Estimated by a model fitted to DFT

According to ML-estimated r²SCAN+rVV10, a film of cubic Nb$_3$Sn(110) on monoclinic Cu$_2$SiS$_3$(010) (remark: this method failed a lab check: work of separation) has a work of separation of 3.5 J m-2.
At the ML-estimated r²SCAN+rVV10 level, a film of cubic V$_3$Sn(100) on cubic LaPb$_3$(111) shows a work of separation of 1.93 J m-2.
According to ML-estimated r²SCAN+rVV10, Fm-3m Co2FeAl(111) on P63/mmc InSe(0001) (remark: this method failed a lab check: work of separation) has a work of separation of 1.46 J m-2.
At the ML-estimated r²SCAN+rVV10 level, a film of rhombohedral Zr$_3$O(11$\bar{2}$3) on SnSe(100) [Pnma] (remark: this method failed a lab check: work of separation) shows a work of separation of 2.24 J m-2.
At the ML-estimated r²SCAN+rVV10 level, a film of orthorhombic Sr$_3$GeO(100) on orthorhombic GeS(001) shows a work of separation of 1.4 J m-2.
At the ML-estimated r²SCAN+rVV10 level, a film of tetragonal InBi(102) on tetragonal CuGaS$_2$(101) (remark: this method failed a lab check: work of separation) shows a work of separation of 0.48 J m-2.
At the ML-estimated r²SCAN+rVV10 level, a film of cubic Fe$_3$Si(100) on monoclinic Pd$_7$Se$_2$(001) shows a work of separation of 3.75 J m-2.
At the ML-estimated r²SCAN+rVV10 level, a film of cubic Fe(110) on cubic Sc$_2$O$_3$(110) (remark: this method failed a lab check: work of separation) shows a work of separation of 1.26 J m-2.